Surrogate-model predictions for known or invented materials (not simulated directly)

| Crystal | Functional | Remark | Elastic modulus (E) [GPa] |
|---|---|---|---|
| amorphous germanium-phosphorus-selenium-sulfur (9 at.% Ge, 51 at.% P, 29 at.% Se and 11 at.% S) | ML-r2SCAN+rVV10 | a learned potential made the glass | 20.8 |
| a-La30.7Zr12.5O28.4N28.4 | ML-r2SCAN+rVV10 | a learned potential made the glass | 81 |
| a-Al27.6Ca15.5O56.9 | ML-r2SCAN+rVV10 | a learned potential made the glass | 101 |
| amorphous Ta71Sr24Hf5 oxide | ML-r2SCAN+rVV10 | a learned potential made the glass | 81 |
| a-Si26.1Al7.2Ta1O65.6 | ML-r2SCAN+rVV10 | a learned potential made the glass | 72 |
| amorphous germanium-silicon-antimony-selenium (24 at.% Ge, 15 at.% Si, 17 at.% Sb and 44 at.% Se) | ML-r2SCAN+rVV10 | a learned potential made the glass | 26.3 |
| amorphous nickel-molybdenum-nitrogen (78 at.% Ni, 8 at.% Mo and 14 at.% N) | ML-r²SCAN | a learned potential made the glass; the modulus is about 15% above a fully relaxed glass's | 126 |
| amorphous iron-gallium-hydrogen (41 at.% Fe, 29 at.% Ga and 30 at.% H, ρ = 1.985 g/cm³) | ML-r2SCAN+rVV10 | a learned potential made the glass | 107 |
| a-Al26.1B17.4O39N17.5 | ML-r2SCAN+rVV10 | a learned potential made the glass | 142 |
| a-Ta33.2O34N32.7 | ML-r2SCAN+rVV10 | a learned potential made the glass | 138 |
| a-Hf25.7Al10.5O56.7N7 | ML-r2SCAN+rVV10 | a learned potential made the glass | 159 |
| aluminum-iridium-silicon metallic glass (53 at.% Al, 40 at.% Ir and 7 at.% Si) | ML-r²SCAN | a learned potential made the glass; the modulus is about 15% above a fully relaxed glass's | 153 |